ML-estimated modulus of rigidity of Si2Yb at 300 K: 48.4 GPa

ML-estimated modulus of rigidity of hexagonal Al0.5B0.5N [P63mc, #186] at 300 K: 155 GPa

ML-estimated modulus of rigidity of manganese zinc oxide (Mn0.66Zn0.34O) at 300 K: 60 GPa

ML-estimated modulus of rigidity of the W-Ca compound WCa2 at 300 K: 15.2 GPa

ML-estimated modulus of rigidity of PTaO4 at 300 K: 53 GPa

ML-estimated modulus of rigidity of SnSiMo at 300 K: 123 GPa

ML-estimated modulus of rigidity of the Gd-Ca-Cu compound Gd0.95Ca0.05Cu5 at 300 K: 44.3 GPa

ML-estimated modulus of rigidity of Ga2CdGeAs4 at 300 K: 37.6 GPa

ML-estimated modulus of rigidity of Na3Au [Pm-3m] at 300 K: 7.9 GPa